Estimated by a model fitted to DFT

- Cu(110) (Fm-3m)/CdTe(110) (F-43m) stack: estimated r²SCAN+rVV10 (remark: this method failed a lab check: work of separation) work of separation 1.2 J/m²
- Sc3InN(100) (Pm-3m)/CoGa3(100) (P42/mnm) stack: estimated r²SCAN+rVV10 work of separation 2.7 J/m²
- Ti2O(0001) (P-3m1)/V3B4(001) (Immm) stack: estimated r²SCAN+rVV10 work of separation 5.1 J/m²
- BaAg5(11-21) (P6/mmm)/BiTaO4(010) (Pnna) stack: estimated r²SCAN+rVV10 (remark: this method failed a lab check: work of separation) work of separation 1.2 J/m²
- Ir3Si4(100) (Pnma)/NbN(10-11) (P-6m2) stack: estimated r²SCAN+rVV10 work of separation 3.7 J/m²
- ZrTe2(0001) (P-3m1)/PbBr2(100) (Pnma) stack: estimated r²SCAN+rVV10 (remark: this method failed a lab check: work of separation) work of separation 0.2 J/m²
- Bi(0001) (R-3m)/YB4(100) (P4/mbm) stack: estimated r²SCAN+rVV10 work of separation 1.5 J/m²
- P213 CoSi(111) on Cmcm BaPd(010): estimated r²SCAN+rVV10 work of separation 2.2 J/m²
- TiS2(0001) (P-3m1)/AgBr(100) (Fm-3m) stack: estimated r²SCAN+rVV10 work of separation 0.5 J/m²
- RbDyS2(11-20) (R-3m)/BaSnF6(01-12) (R-3) stack: estimated r²SCAN+rVV10 work of separation 0.8 J/m²
- MgPd(100) (Pm-3m)/Ba2TiO4(10-1) (P21/c) stack: estimated r²SCAN+rVV10 (remark: this method failed a lab check: work of separation) work of separation 1.2 J/m²
- Ba(110) on W2C(101) (ζ-Fe2N structure): estimated r²SCAN+rVV10 (remark: this method has passed no lab check, and failed one on pairs that react) work of separation 2.2 J/m²
- Si(111) (Fd-3m)/Ba2ZnAs2(110) (Ibam) stack: estimated r²SCAN+rVV10 work of separation 1.2 J/m²
- Sr2ZnN2(001) (I4/mmm)/BiOI(001) (P4/nmm) stack: estimated r²SCAN+rVV10 work of separation 0.5 J/m²
- Pm-3m AuZn(110) on Fm-3m Co2FeAl(111): estimated r²SCAN+rVV10 work of separation 3.3 J/m²
- MoB(001) (I41/amd)/GaS(0001) (P63/mmc) stack: estimated r²SCAN+rVV10 (remark: this method failed a lab check: work of separation) work of separation 0.8 J/m²
- Pb(001)/ZnO(10−10) interface: estimated r²SCAN+rVV10 (remark: this method failed a lab check: a work of adhesion's change between two substrates) work of separation 0.7 J/m²
- TaIr3(100) (Pm-3m)/Cu2HgSiTe4(001) (I-42m) stack: estimated r²SCAN+rVV10 (remark: this method failed a lab check: work of separation) work of separation 2.9 J/m²
- Fm-3m Pd(100) on R-3m MgAl2Se4(0001): estimated r²SCAN+rVV10 (remark: this method failed a lab check: work of separation) work of separation 1 J/m²
- Fe4N(110) (Pm-3m)/Sc2Se3(001) (Fddd) stack: estimated r²SCAN+rVV10 (remark: this method failed a lab check: work of separation) work of separation 1.7 J/m²
- CrB(111) (Cmcm)/BaNb4O6(100) (P4/mmm) stack: estimated r²SCAN+rVV10 work of separation 3.5 J/m²
- Cmcm ScGe(111) on I4/mcm Zr2Ni(211): estimated r²SCAN+rVV10 work of separation 2.9 J/m²
- Mn2Au(001) (I4/mmm)/ZnO(0001)B (P63mc) stack: estimated r²SCAN+rVV10 (remark: this method failed a lab check: work of separation) work of separation 2.6 J/m²
- Al(001) on PbWO4(101) (scheelite structure): estimated r²SCAN+rVV10 (remark: this method failed a lab check: a work of adhesion's change between two substrates) work of separation 0.7 J/m²
- In4Te3(010) (Pnnm)/FeSi(110) (P213) stack: estimated r²SCAN+rVV10 work of separation 1.1 J/m²
- I41/amd WB(001) on Fm-3m CaS(100): estimated r²SCAN+rVV10 (remark: this method failed a lab check: work of separation) work of separation 0.7 J/m²
- Co2AlSi2(01-11) (P-3m1)/BaO(100) (Fm-3m) stack: estimated r²SCAN+rVV10 (remark: this method failed a lab check: work of separation) work of separation 1.1 J/m²
- Ge2Sb2Te5(0001) (P-3m1)/LaSeF(10-12) (P63/mmc) stack: estimated r²SCAN+rVV10 work of separation 0.4 J/m²
- TmAu(110) (Pm-3m)/GeO2(110) (P42/mnm) stack: estimated r²SCAN+rVV10 (remark: this method failed a lab check: work of separation) work of separation 2.4 J/m²
- Fe3Al2Si4(001) (Cmcm)/CoGe(100) (C2/m) stack: estimated r²SCAN+rVV10 work of separation 3.3 J/m²
- CuMnAs(001) (P4/nmm)/Ni3Si(100) (Pm-3m) stack: estimated r²SCAN+rVV10 work of separation 4.2 J/m²
- Ag(111)/C-ended Ti3AlC(111) interface: estimated r²SCAN+rVV10 (remark: this method has passed no lab check, and failed one on pairs that react) work of separation 2.3 J/m²